Estimated by a model fitted to DFT

{"formula": "L12-ordered CuAu3(110)/tetragonal Zr5Te4(110) junction", "xc": "surrogate r2SCAN+rVV10", "work of separation (WoS) [J m-2]": 1.58}
{"formula": "Im-3m Fe(110) on Fd-3m Si(100)", "xc": "surrogate r2SCAN+rVV10", "remark": "this method failed a lab check: work of separation", "work of separation (WoS) [J m-2]": 3.39}
{"formula": "rhombohedral Y6WO12(01-12)/rhombohedral MgCN2(01-12) junction", "xc": "surrogate r2SCAN+rVV10", "work of separation (WoS) [J m-2]": 1}
{"formula": "Fm-3m LaSe(100) on Fm-3m Ag(100)", "xc": "surrogate r2SCAN+rVV10", "work of separation (WoS) [J m-2]": 1.23}
{"formula": "Y(0001) on LiCl(001) (rock salt structure)", "xc": "surrogate r2SCAN+rVV10", "remark": "this method failed a lab check: a work of adhesion's change between two substrates", "interfacial cleavage energy [J m-2]": 0.45}
{"formula": "tetragonal Nb4O5(100)/cubic La(100) junction", "xc": "surrogate r2SCAN+rVV10", "work of separation (WoS) [J m-2]": 3.18}
{"formula": "hexagonal TiB2(10-11)/bcc Cs(110) junction", "xc": "surrogate r2SCAN+rVV10", "work of separation (WoS) [J m-2]": 0.95}
{"formula": "orthorhombic Pd3S(001)/tetragonal TiGa3(101) junction", "xc": "surrogate r2SCAN+rVV10", "work of separation (WoS) [J m-2]": 3.12}
{"formula": "cubic NiAl(110)/orthorhombic Ag2SO4(011) junction", "xc": "surrogate r2SCAN+rVV10", "remark": "this method failed a lab check: work of separation", "work of separation (WoS) [J m-2]": 1.9}
{"formula": "cubic GaSb(111)A/cubic InAs(111)A junction", "xc": "surrogate r2SCAN+rVV10", "work of separation (WoS) [J m-2]": 1.54}
{"formula": "hexagonal La(0001)/monoclinic Ir4Si5(100) junction", "xc": "surrogate r2SCAN+rVV10", "work of separation (WoS) [J m-2]": 3.71}
{"formula": "AgMg(110) on top of IrSi(011)", "xc": "surrogate r2SCAN+rVV10", "remark": "this method has passed no lab check, and failed one on pairs that react", "interfacial cleavage energy [J m-2]": 2.49}
{"formula": "pyroxene-type BiGaO3(100)/rhombohedral MgCN2(01-12) junction", "xc": "surrogate r2SCAN+rVV10", "work of separation (WoS) [J m-2]": 1.01}
{"formula": "hexagonal MoP(10-10)/cubic Ir(111) junction", "xc": "surrogate r2SCAN+rVV10", "work of separation (WoS) [J m-2]": 4.25}
{"formula": "NiAl(110) on top of NaCl(110)", "xc": "surrogate r2SCAN+rVV10", "remark": "this method failed a lab check: a work of adhesion's change between two substrates", "interfacial cleavage energy [J m-2]": 0.4}
{"formula": "fluorite-type DyH2(110)/cubic Laves phase YNi2(100) junction", "xc": "surrogate r2SCAN+rVV10", "work of separation (WoS) [J m-2]": 2.06}